Machine-learning estimates, not calculations

| formula | space group | system | functional | result |
|---|---|---|---|---|
| α-Al2O3 | - | Ta_Al substitutional defect immediately neighbouring Li at an interstitial site | ML-predicted HSE06 | binding energy (positive if they attract) (Ta_Al(-1) + Li_i(-1) → Ta_Al–Li_i(-2)) 2.24 eV |
| Hf0.5Zr0.5O2 in hafnia's polar orthorhombic form, with Hf and Zr in alternate (001) planes | - | C_Zr-Sr_Hf complex | ML-HSE06 | binding energy of the complex formed via C_Zr(0) + Sr_Hf(-2) → C_Zr–Sr_Hf(-2) 1.09 eV |
| zinc-blende InP | - | Ni at a site normally held by In as a nearest neighbour of the Si_In substitutional defect | ML-HSE06 | binding energy (positive if they attract) (Fermi level at the conduction band's bottom) 0.26 eV |
| wurtzite GaN | - | vacant Ga site paired with a C_i interstitial | estimated HSE06 | binding energy (positive if they attract) (Fermi level at the valence band's top) 3.63 eV |
| α-quartz GeO2 | P3121 | W_Ge-Co_i complex | ML-HSE06 | binding energy at E_F = the conduction band's bottom 0.86 eV |
| monoclinic HfO2 | P21/c | B atom occupying a Hf site next to Ba on the Hf site | estimated HSE06 | pair binding energy (B_Hf(-1) + Ba_Hf(-2) → B_Hf–Ba_Hf(-3)) 0.98 eV |
| zinc-blende ZnSe | F-43m | nearest-neighbor pair of N at a Se site and La on the Zn site | surrogate HSE06 | binding energy evaluated at mid-gap 0.82 eV |
| HfSiO4 | I41/amd | substitutional P on the Si site next to Sc occupying one Hf site | ML-predicted HSE06 | charge-conserving binding energy for P_Si(-3) + Sc_Hf(-1) → P_Si–Sc_Hf(-4) -0.66 eV |
| wurtzite AlN | P63mc | first-neighbour pair formed by substitutional Hf on the Al site and a single Mo atom replacing Al | surrogate HSE06 | binding energy when E_F lies at the valence band's top -1.66 eV |
| α-SnO | - | F on O's site next to interstitial Na | estimated HSE06 | charge-neutral pair binding energy -0.17 eV |
| SiGe, ordered as zinc blende (the real alloy is random) | - | Ga in place of one Si atom next to interstitial Cu | surrogate HSE06 | energy released by the reaction Ga_Si(-1) + Cu_i(+1) → Ga_Si–Cu_i(0) 0.48 eV |
| cubic BN | - | single Si atom replacing B immediately neighbouring the Na_B substitutional defect | estimated HSE06 | binding energy, neutral complex from neutral partners 5.42 eV |
| zircon (ZrSiO4) | - | Fe on Si's site next to Ga on Si's site | ML-HSE06 | binding energy with pair and constituents neutral 0.87 eV |
| quartz (SiO2) | P3221 | single C atom replacing Si in the first coordination shell of Lu occupying one Si site | ML-HSE06 | fixed-charge binding energy (q = -1) 1.01 eV |
| β-Si3N4 | - | Fe at a Si site paired with Na on the Si site | ML-HSE06 | defect-pair binding energy for Fe_Si(0) + Na_Si(-1) → Fe_Si–Na_Si(-1) 1 eV |
| Ge-I | - | Pt_Ge substitutional defect as a nearest neighbour of an interstitial Cu atom | ML-predicted HSE06 | binding energy (positive if they attract) (Pt_Ge(-2) + Cu_i(+1) → Pt_Ge–Cu_i(-1)) 0.87 eV |
| zinc-blende GaAs | - | nearest-neighbour pair of Ag substituting for Ga and Se substituting for As | ML-estimated HSE06 | pair binding energy for a Fermi level at the valence band's top 0.45 eV |
| cubic BAs | - | C in place of one As atom next to substitutional Sn on the B sublattice | ML-predicted HSE06 | binding energy evaluated at the conduction band's bottom 1.19 eV |
| diamond | - | nearest-neighbour configuration of Mn occupying one C site and the C_i defect | estimated HSE06 | energy lowering upon pairing, Mn_C(0) + C_i(-1) → Mn_C–C_i(-1) 5.12 eV |
| CuAu-I ordered InGaAs2 | P-4m2 | W_Ga-Zr_Ga pair, an ordered alloy | ML-HSE06 | binding energy of the neutral pair -0.15 eV |
| rutile SnO2 | P42/mnm | nearest-neighbor pair of Y at a Sn site and B in place of one Sn atom | ML-estimated HSE06 | complex binding energy, B_Sn(+1) + Y_Sn(0) → B_Sn–Y_Sn(+1) 1.53 eV |
| bixbyite In2O3 | Ia-3 | nearest-neighbour pair of F at a site normally held by O and Be occupying one In site | ML-HSE06 | binding energy at E_F = the conduction band's bottom 0.9 eV |
| bulk 2H-WS2 | - | substitutional Sr on the W site and a single Ca atom replacing W on neighbouring sites | estimated HSE06 | energy released by the reaction Ca_W(-1) + Sr_W(0) → Ca_W–Sr_W(-1) 1.46 eV |
| β-Ga2O3 | - | 1NN complex of one C atom in place of a host Ga atom with the Ca_Ga substitutional defect | surrogate HSE06 | binding energy (positive if they attract) (Fermi level at the host's own trapped hole's level) 0.95 eV |